{"compound": "As (01-12)/1L MoSSe (S side down) contact", "method": "ML-r2SCAN+rVV10 with HSE06 band edges", "remark": "this method failed a lab check", "electron barrier [eV]": 0.28}
{"compound": "Fd-3m MgAl2O4(100) on P-3m1 La2O3(0001), fit 3", "method": "ML-r2SCAN+rVV10 with HSE06 band edges", "valence offset (film less substrate) [eV]": -1.37}
{"compound": "C₂H₉Cl₂N₅(111) surface", "space_group": "P2₁/c, no. 14", "system": "from the bulk band edges", "method": "ML-r2SCAN+rVV10", "ionization energy [eV]": 6.76}
{"compound": "rhodium titanium telluride (Rh₄Ti₃Te₄)", "space_group": "I-42m, no. 121", "method": "ML-r2SCAN+rVV10", "energy of formation [eV/atom]": -0.81}
{"compound": "strontium zinc oxide (SrZn₂O₄)", "space_group": "I4₁/a, no. 88", "system": "300 K", "method": "ML-r2SCAN", "isotopically pure lattice thermal conductivity [W/(m K)]": 4.7}
{"compound": "RbPd(SO₄)₂", "space_group": "P-1, no. 2", "system": "S_Rb + Rb_S antisite pair, charge: 0", "method": "ML-r2SCAN", "energy to exchange two nearby atoms [eV]": 6.29}
{"compound": "cobalt nickel oxide (CoNiO)", "space_group": "F-43m, no. 216", "method": "ML-r2SCAN", "bulk modulus [GPa]": 190}
{"compound": "Zr", "space_group": "P6₃/mmc, no. 194", "system": "dilute As impurity", "method": "ML-r2SCAN", "heat of solution from its element [eV]": -1.45}
{"compound": "LiSr₃InAs₂Se₂", "space_group": "P2/m, no. 10", "method": "ML-r2SCAN", "electronic permittivity by r2SCAN": 6.86}
{"compound": "Mg₂GeO₄ (111)/BaSb₂O₆ (10-11) heterointerface", "method": "ML-r2SCAN+rVV10 with HSE06 band edges", "valence offset (film less substrate) [eV]": 0.64}
{"compound": "TiAl(101) on LaOBr(001) (matlockite structure)", "method": "ML-r2SCAN+rVV10 with HSE06 band edges", "electron barrier [eV]": 1.19}
{"compound": "CsLuSc₄Zr₂N₈", "space_group": "R-3m, no. 166", "method": "ML-r2SCAN", "electronic permittivity by r2SCAN": 8.5}